Estimates from a network trained on simulations for possibly hypothetical materials.

We ran ML-DFT-r2SCAN on Ba3Pd2Ga4 (space group C2/m) and found that its density ρ is 6.1 g/cm^3.
We ran ML-r2SCAN+rVV10 on rhombohedral Ba3BiAs (barium bismuth arsenide) (space group R3m, rhombohedral) and found that its density ρ is 5.4 g/cm^3.
When monoclinic Ba3Au2As4 (barium gold arsenide) (space group C2/m, monoclinic) is calculated with ML-r2SCAN+rVV10, the density ρ is 7.3 g/cm^3.
We ran ML-r2SCAN+U on trigonal Na2MnGaF7 (sodium manganese gallium fluoride) (space group P3121, trigonal) and found that its density ρ is 3.6 g/cm^3.